Estimated by a model fitted to DFT

When P at a site normally held by O and the Be_Hf substitutional defect side by side in monoclinic HfO2 is calculated with ML-predicted HSE06, the binding energy (positive if they attract) (between neutral defects) is 5.22 eV.
When a complex of B substituting for Al and a single La atom replacing Al at nearest-neighbour separation in theta-Al2O3 [C2/m] is calculated with surrogate HSE06, the binding energy for E_F pinned at the valence band's top is 0.35 eV.
When Hf substituting for Zr next to P replacing an O atom in monoclinic ZrO2 [P21/c] is calculated with ML-estimated HSE06 (remark: shallow levels aren't counted), the thermodynamic +2/-1 level above the valence band is 2.52 eV.
When Lu substituting for Ga beside Cd replacing a Ga atom in hexagonal GaN is calculated with ML-HSE06 (remark: shallow levels aren't counted), the transition level above valence band (+1/0) is 0.01 eV.